Estimates, from a fitted model

For each compound: ML-estimated mean atomic volume [Å³ per atom]; ML-estimated energy of formation [eV atom⁻¹]; ML-estimated highest phonon frequency [cm⁻¹]; ML-estimated Hill shear modulus [GPa]
Ni3Si3Au | 12.96 -0.37 426 61
Eu6BaGe3B6H2O26 | 11.16 -2.83 1464 59
V2Y | 19.24 0.04 276 21.9
Sr6H3Se2S2N3Cl (No. 14) | 21.2 -1.44 1988 20.8
Ga2BaO4 | 15.55 -2.59 808 37.4
Y2NdLaO8 | 14.06 -3.32 778 62
FeRb2Cl5 | 27.5 -1.70 326 8.3
NbSnLaO6 | 13.69 -2.90 784 58
Pb2CoCl6 | 25.2 -1.19 281 10.7
Mg2Si4Bi2H2CO16 | 11.75 -2.33 1897 41.2
VGeP2O9 | 12.25 -2.35 1236 41.3
ZnH6C2O7 | 9.43 -1.16 3520 14.7
FeMg2AsO6 | 11.02 -2.24 866 65
Li3AsSe4 | 22.9 -0.81 386 9.7
B4Cd7MoO16 | 11.98 -1.94 1339 33.5
Cd3Sc2Si3O12 | 11.41 -2.85 951 66
Re2Na10KSbS14 | 23.3 -0.99 426 11.7
VSrH3O5 | 11.16 -2.03 2510 22.7
TlScAs2Rb2O8 | 16.51 -2.12 893 28.1
SrGdF7 | 14.40 -3.57 520 21.2
LaNi0.3Ti0.7O3 | 12.11 -3.38 746 82
BiSbPb2O6 | 15.38 -1.36 677 42.6
Ho4P3 | 23.1 -1.54 313 46.9
Si2TeH4SO2 | 17.24 -0.91 2820 8.0